Estimates from a network trained on simulations (not calculations)

| Crystal | Method | Remark | Electron barrier from the first layer into the second [eV] |
|---|---|---|---|
| Ba<sub>x</sub>Sr<sub>1−x</sub>TiO<sub>3</sub> (x = 0.5)/Ba<sub>x</sub>Ca<sub>1−x</sub>TiO<sub>3</sub> (x = 0.5) grown on SrZrO<sub>3</sub>(001) | an ML model of a dielectric-dependent hybrid + spin-orbit coupling | this method failed a lab check | -0.01 |
| β-(Al<sub>x</sub>In<sub>1−x</sub>)<sub>2</sub>O<sub>3</sub> (x = 0.75)/β-(Al<sub>x</sub>Ga<sub>1−x</sub>)<sub>2</sub>O<sub>3</sub> (x = 0.75) grown on β-Al<sub>1.25</sub>In<sub>0.5</sub>Ga<sub>0.25</sub>O<sub>3</sub>(010) | an ML model of a dielectric-dependent hybrid + spin-orbit coupling | this method failed a lab check | 0.64 |
| NaTaO<sub>3</sub>/BaZr<sub>x</sub>Ti<sub>1−x</sub>O<sub>3</sub> (x = 0.75) grown on SrTiO<sub>3</sub>(001) | an ML model of a dielectric-dependent hybrid + spin-orbit coupling | this method failed a lab check | 0.09 |
| La<sub>0.5</sub>Y<sub>0.5</sub>Al<sub>0.5</sub>Ga<sub>0.5</sub>O<sub>3</sub>/BiAlO<sub>3</sub> grown on YGa<sub>0.75</sub>Lu<sub>0.25</sub>O<sub>3</sub>(001) | an ML model of a dielectric-dependent hybrid + spin-orbit coupling | this method failed a lab check | -2.98 |
| β-(Al<sub>x</sub>Ga<sub>1−x</sub>)<sub>2</sub>O<sub>3</sub> (x = 0.625)/β-Al<sub>1.25</sub>In<sub>0.25</sub>Ga<sub>0.5</sub>O<sub>3</sub> grown on β-In<sub>0.25</sub>Ga<sub>1.75</sub>O<sub>3</sub>(−201) | an ML model of a dielectric-dependent hybrid + spin-orbit coupling | this method failed a lab check | -0.20 |
| LaGa0.5Lu0.5O3/Sr0.5Ca0.5HfO3 on LaInO3(001) | an ML model of a dielectric-dependent hybrid + spin-orbit coupling | this method failed a lab check | -0.68 |
| β-(Al<sub>x</sub>Ga<sub>1−x</sub>)<sub>2</sub>O<sub>3</sub> (x = 0.625)/β-(Al<sub>x</sub>In<sub>1−x</sub>)<sub>2</sub>O<sub>3</sub> (x = 0.125) grown on β-Ga<sub>2</sub>O<sub>3</sub>(010) | an ML model of a dielectric-dependent hybrid + spin-orbit coupling | this method failed a lab check | -2.32 |
| Sr<sub>0.5</sub>Pb<sub>0.5</sub>Zr<sub>0.5</sub>Sn<sub>0.5</sub>O<sub>3</sub>/PbHf<sub>x</sub>Ge<sub>1−x</sub>O<sub>3</sub> (x = 0.25) grown on SrGeO<sub>3</sub>(001) | an ML model of a dielectric-dependent hybrid + spin-orbit coupling | this method failed a lab check | -0.88 |